# Machine-learning estimates for known or invented materials

* ScPt3Ga2 [P6_3/mmc]: ML-r2SCAN mean interband ε2 from 800 to 2500 nm 30.3
* Y2Pd3As2 [C2/m]: ML-r2SCAN mean interband ε2 from 800 to 2500 nm 21.8
* ScMgPtBe [F-43m]: ML-r2SCAN mean interband ε2 from 800 to 2500 nm 29.5
* Ti4WCo3 [Pmmm]: ML-r2SCAN mean interband ε2 from 800 to 2500 nm 29.3
* Ca2AuSb3 [P-4m2]: ML-r2SCAN mean interband ε2 from 800 to 2500 nm 23.0
* Pd2ZnHfN [P4/mmm]: ML-r2SCAN mean interband ε2 from 800 to 2500 nm 18.0
* Ca2NiIr3Sb4 [P-4m2]: ML-r2SCAN mean interband ε2 from 800 to 2500 nm 33.6
* ZrTa5V6 [Immm]: ML-r2SCAN mean interband ε2 from 800 to 2500 nm 43.8
* GaCu5Co6 [Immm]: ML-r2SCAN mean interband ε2 from 800 to 2500 nm 42.1
* La3Au2In9 [Immm]: ML-r2SCAN mean interband ε2 from 800 to 2500 nm 43.4
* Cu4InMn [C2/m]: ML-r2SCAN mean interband ε2 from 800 to 2500 nm 31.4
* Pd4Zn7 [C2/m]: ML-r2SCAN mean interband ε2 from 800 to 2500 nm 31.7